Throughout this document, values are a machine-learned model's estimates of what the named functional would produce, not calculations or measurements. Some random noise has been added.

In the case of a F interstitial paired with substitutional vanadium in diamond cubic silicon, the Eb (neutral defects, positive = bound) from ML-predicted HSE is 2.1 eV.
In ML-predicted HSE, the trap binding energy (last interstitial only, all species neutral, positive if trapped) associated with interstitial Ta held at a single Te4V defect in diamond-cubic germanium is 1.6 eV.
System: a carbon–zinc defect pair (C$_{Ge}$–Zn$_{Ge}$) in diamond-cubic germanium (Fd$\bar{3}$m); functional: ML-predicted HSE; binding energy (neutral defects, energy cost of separating the pair): 0.2 eV.
In the ML-predicted HSE description of the (Fe_Si–Ga_Si) defect complex in zinc-blende SiGe (an ordered alloy), the Eb (> 0 is attractive) for neutral defects is 0.2 eV.
Evaluating the binding energy (positive if they attract) (between neutral defects) for a complex of interstitial vanadium and interstitial vanadium in zinc-blende Si₀.₅Ge₀.₅ (modeled as an ordered alloy) with ML-predicted HSE gives about 0.9 eV.
The short answer is that the ML-predicted HSE interstitial detachment energy (cost of moving the added interstitial far from the cluster, all species neutral) for the Co interstitial bound to the dopant-decorated vacancy Zn4V in Ge is 1.9 eV.
Question: For a niobium–sodium defect pair (Nb_{i}–Na_{i}) in zinc-blende SiGe (F-43m, alloy in an ordered configuration), what is the Eb (> 0 is attractive) for neutral defects in ML-predicted HSE? Answer: 0.91 eV.
In this work, the association energy (energy released on pairing) for neutral pair from neutral constituents for the (F_Ge–Sr_Ge) defect complex in zinc blende SiGe (F-43m, no. 216, ordered alloy) at the ML-predicted HSE level is 3.4 eV.
In the ML-predicted HSE description of the H–Zr complex (H_Si–Zr_Si) in zinc-blende SiGe (ordered alloy structure), the binding energy (positive if they attract) (between neutral defects) is 1.8 eV.
What does ML-predicted HSE give for the overall cluster binding energy (all species neutral, positive when more stable than the fully separated parts) of a complex of one vacancy and three S and one Sb on adjoining lattice sites in diamond-cubic Ge (Fd-3m)? about 8.3 eV.
For an extra Ta atom between lattice sites attached to a cluster of three Bi substituted next to a vacancy in Si-I (remark: all defects neutral), the ML-predicted HSE interstitial-to-cluster binding energy is about 1.3 eV.
The ML-predicted HSE number for the pair binding energy (positive means attraction) for neutral defects of a vacancy–Nb defect pair (V_{Ge}–Nb_{i}) in zinc-blende Si0.5Ge0.5 (modeled as an ordered alloy) is 2.4 eV.
In the case of an interstitial Cl atom added to a dopant-vacancy complex of composition C2V in Si-I, the incremental binding energy (separate cluster and interstitial minus the combined complex, all neutral) from ML-predicted HSE is 4.7 eV.
The ML-predicted HSE result for the binding energy (positive if they attract) (between neutral defects) of the Li_Ge–Pt_Si complex in zinc-blende SiGe (#216, alloy in an ordered configuration) is 2.5 eV.
